Estimates for ideal, clean interfaces

With ML-estimated r2SCAN+rVV10, we obtain for the niobium monoxide (100)/hexagonal cobalt(0001) interface a work of separation of 4.47 J/m².
Calculations on the YPt3(100)/body-centered cubic tungsten(110) interface with ML-estimated r2SCAN+rVV10 yield a work of separation of 5.21 J/m².
Calculations on the ditantalum boride (001)/titanium nitride (100) interface with ML-estimated r2SCAN+rVV10 yield a work of separation of 3.87 J/m².
Calculations on the Cr3C(010)/hexagonal boron nitride (0001) interface with ML-estimated r2SCAN+rVV10 (remark: this method failed a lab check: work of separation) yield a work of separation of 1.75 J/m².
Calculations on the monoclinic molybdenum ditelluride (001)/MgSe2(110) interface with ML-estimated r2SCAN+rVV10 (remark: this method failed a lab check: work of separation) yield a work of separation of 0.38 J/m².
With ML-estimated r2SCAN+rVV10, we obtain for the LaRu2(111)/K2MgH4(001) interface (remark: this method failed a lab check: work of separation) a work of separation of 0.7 J/m².
With ML-estimated r2SCAN+rVV10, we obtain for the hexagonal cadmium sulfide (10-10)/aluminum nitride (10-10) interface a work of separation of 1.01 J/m².
Calculations on the Ni3Sn4(001)/LiGa(100) interface with ML-estimated r2SCAN+rVV10 yield a work of separation of 1.62 J/m².
With ML-estimated r2SCAN+rVV10, we obtain for the hexagonal cobalt(10-10)/copper dialuminide (101) interface a work of separation of 3.41 J/m².
With ML-estimated r2SCAN+rVV10, we obtain for nickel(111) on top of Sc-terminated scandium diboride (0001) (remark: this method has passed no lab check, and failed one on pairs that react) a work of separation of 4.52 J/m².
With ML-estimated r2SCAN+rVV10, we obtain for the indium bismuthide (001)/magnesium silicide (110) interface (remark: this method failed a lab check: work of separation) a work of separation of 0.63 J/m².
Calculations on the cesium fluoride (110)/MgMoN2(10-10) interface with ML-estimated r2SCAN+rVV10 yield a work of separation of 0.59 J/m².